Surrogate-model predictions

bixbyite In2O3, Al replacing an In atom next to a Cu interstitial; ML-estimated HSE06 (remark: shallow levels aren't counted); +3/+2 thermodynamic level below the CBM 2.37 eV
diamond cubic Si (Fd-3m), Cd on Si's site next to interstitial vanadium (V, which isn't a vacancy); ML-predicted HSE06 (remark: shallow levels aren't counted); donor ionization energy (+/0) 0.77 eV
2H-AlN, substitutional Nb on the Al sublattice paired with interstitial K; surrogate HSE06 (remark: shallow levels aren't counted); transition level below conduction band (0/-1) 0.75 eV
monoclinic HfO2, complex of barium on the hafnium site and a vacant hafnium site; surrogate HSE06 (remark: shallow levels aren't counted); energy of the 0/-2 transition below the conduction band bottom 3.9 eV
diamond-cubic Ge (Fd-3m), F on Ge's site next to P on Ge's site; ML-HSE06 (remark: shallow levels aren't counted); +2/+1 thermodynamic level below the CBM 0.56 eV
rock-salt MgO, extra Mn atom between lattice sites and the Mg monovacancy side by side; ML-predicted HSE06 (remark: shallow levels aren't counted); transition level below conduction band (+3/+2) 5.73 eV
c-BN, P_B-H_i pair; ML-HSE06 (remark: shallow levels aren't counted); transition level below conduction band (+3/+1) 4.16 eV
zinc-blende InP (F-43m), Ga_P-S_P complex; ML-estimated HSE06 (remark: shallow levels aren't counted); E_C − ε(+2/+1) 1.09 eV
beta-Si3N4 (P63/m), Be_i-O_i pair; estimated HSE06 (remark: shallow levels aren't counted); +1/0 transition level relative to the CBM (downward) 4.89 eV
C (Fd-3m), O_i defect paired with Ge substituting for C at nearest-neighbour distance; surrogate HSE06 (remark: shallow levels aren't counted); CBM-referenced depth of ε(0/-2) 1.39 eV
zinc-blende GaAs (F-43m), Cl_As-Hf_Ga complex; estimated HSE06 (remark: shallow levels aren't counted); transition level below conduction band (+3/+1) 0.86 eV
hexagonal La2O3, complex of a lithium atom occupying a lanthanum site and a missing oxygen atom; ML-predicted HSE06 (remark: shallow levels aren't counted); E_C − ε(+2/0) 4.14 eV
4H-SiC (P63mc), 1NN complex of substitutional Ru on the Si site with one Al atom in place of a host Si atom; ML-estimated HSE06 (remark: shallow levels aren't counted); transition level below conduction band (+1/0) 1.84 eV
anatase TiO2 (I41/amd), nearest-neighbour pair of Te on the O sublattice and Cu occupying one Ti site; estimated HSE06 (remark: shallow levels aren't counted); distance of the +1/-1 level below the conduction band 1.46 eV
monoclinic ZrO2, nearest-neighbor pair of substitutional Na on the Zr sublattice and Ga on the Zr site; estimated HSE06 (remark: shallow levels aren't counted); transition level below conduction band (0/-1) 4.43 eV
rutile SnO2 (P42/mnm), C substituting for O paired with a Sb atom occupying a Sn site; surrogate HSE06 (remark: shallow levels aren't counted); +7/+5 level below the conduction band minimum 2.33 eV
Cu2O (Pn-3m), complex of As at a site normally held by O and one K atom in place of a host Cu atom at nearest-neighbour separation; estimated HSE06 (remark: shallow levels aren't counted); +2/+1 level below the conduction band minimum 1.66 eV
sapphire (Al2O3), Mg on Al's site next to interstitial Cr; ML-HSE06 (remark: shallow levels aren't counted); E_C − ε(+3/+2) 8.11 eV
β-Ga2O3, S on O's site next to interstitial O; ML-HSE06 (remark: shallow levels aren't counted); transition level below conduction band (+2/0) 1.84 eV
wurtzite GaN, F_N-W_Ga pair; ML-HSE06 (remark: shallow levels aren't counted); transition level below conduction band (+4/+3) 2.32 eV
zinc-blende BAs, Lu on B's site next to a vacancy of B; ML-HSE06 (remark: shallow levels aren't counted); charge transition level (+1/0) below the conduction band minimum 1.76 eV
HfSiO4 (I41/amd), single O atom replacing Hf and Si at a site normally held by Hf on neighbouring sites; ML-estimated HSE06 (remark: shallow levels aren't counted); depth of the -5/-6 level below the CBM 0.95 eV